Sr2GaTaO6 in #87, point defect Cr_Ta
functional: ML-r2SCAN with HSE06 band edges
remark: further charges may be stable
(1−/0) charge transition level above the VBM: 1.85 eV

Ba2BN2H in #62, point defect C_N
functional: ML-r2SCAN with HSE06 band edges
remark: further charges may be stable
(1−/0) charge transition level above the VBM: 1.57 eV